Read every value below as a machine-learned estimate of what the stated method would give, not as a calculation or measurement. Some random noise has been added.

For the separation energy per unit area (after relaxation, impurity kept on the side that minimizes the energy) of Au(111) bonded to Ni2Si(210) with 3.2 atoms of O per square nanometre in between (remark: this method has passed no lab check, and failed one on pairs that react), ML-predicted r2SCAN+rVV10 yields 1.7 J/m2.
The table lists the ML-predicted DFT (r2SCAN) relaxed work of adhesion for Cu(111) bonded to B-ended ZrB2(0001) with 1.6 H atoms per square nanometre in between (remark: not checked against measurements) as 2.9 J/m2.
Using ML-predicted DFT (r2SCAN), we find that the relaxed adhesion energy (work per area to split the interface, minimized over which surface keeps the impurity) for B-ended TaB2(0001) coated with Cu(001), with an amount of O equivalent to 0.60 ML at the boundary (remark: not checked against measurements) is about 1.02 J/m2.
With exchange and correlation described by ML-predicted r2SCAN+rVV10, the relaxed work of separation for the Pb(001)-on-Y2SiO5(001) interface carrying S at a dose of 8.3e14 cm^-2 (remark: this method failed a lab check: a work of adhesion's change between two substrates) is 0.7 J/m2.
When the Pt(111)/α-cristobalite-type SiO2(001) stack with N impurities at 9.0e14 cm⁻² between the layers (remark: this method failed a lab check: a work of adhesion's change between two substrates) is treated with ML-predicted r2SCAN+rVV10, the relaxed interfacial work of separation is 0.7 J/m2.
The relaxed work of separation that ML-predicted DFT (r2SCAN) assigns to the Y(0001)/polar orthorhombic hafnia-type HfO2(210) interface with an amount of B equivalent to 1.50 ML (remark: not checked against measurements) is about 1.75 J/m2.
The short answer is that the ML-predicted r2SCAN+rVV10 relaxed separation energy per unit area for the Mo(110)/TiN(110) junction incorporating H at a coverage of 0.86 ML (remark: this method has passed no lab check, and failed one on pairs that react) is about 2.1 J/m2.
For reference, the ML-predicted DFT (r2SCAN) film-substrate work of separation (including relaxation, with the impurity remaining on the surface where it is more stable) for β-silicon nitride-type Si3N4(10-10) coated with Cr(110), with Zr at 0.83 monolayer coverage at the boundary (remark: not checked against measurements) is 3.5 J/m2.
The ML-predicted r2SCAN+rVV10 result for the relaxed film-substrate work of separation of an interface holding O at 11.9 atoms per nm² between Pd(001) and Y2SiO5(-111) (remark: this method failed a lab check: a work of adhesion's change between two substrates) is 1.0 J/m2.
The table lists the ML-predicted r2SCAN+rVV10 interfacial work of separation for the Pt(111)/baddeleyite-type ZrO2(001) stack with N at 0.60 monolayer coverage between the layers (remark: this method failed a lab check: a work of adhesion's change between two substrates) as 0.8 J/m2.
The ML-predicted DFT (r2SCAN) functional places the relaxed work of separation (cost per unit area of detaching the film, with the impurity on the more favourable face) for a layer of Nb(110) on a substrate of Ta-ended tungsten carbide-type TaN(0001) with an amount of Mn equivalent to 1 ML sandwiched between them (remark: not checked against measurements) at 5.0 J/m2.
For reference, the ML-predicted DFT (r2SCAN) work of separation after relaxation for Ta(110)/YAlO3(100) with 2.6e14 atoms/cm² of Cl between film and substrate (remark: not checked against measurements) is 0.7 J/m2.
The entry for Ir(001)/Y2O3(110) with B at a coverage of 1/2 ML between film and substrate (remark: not checked against measurements) records the ML-predicted DFT (r2SCAN) relaxed work of separation (impurity left on the energetically preferred surface) as 2.03 J/m2.
For TiAl(101) on CaO(001) with 8.8 atoms/nm² of Al trapped beneath the film (remark: this method failed a lab check: a work of adhesion's change between two substrates), the separation energy per unit area (after relaxation, impurity kept on the side that minimizes the energy) at the ML-predicted r2SCAN+rVV10 level of theory is 1.1 J/m2.
The ML-predicted r2SCAN+rVV10 data give the work of separation after relaxation for an overlayer of Pb(001) on TaN-ended ε-TaN-type TaN(11-21) with Cr at 3.8 atoms per nm² at the buried interface (remark: this method has passed no lab check, and failed one on pairs that react) as 2.0 J/m2.
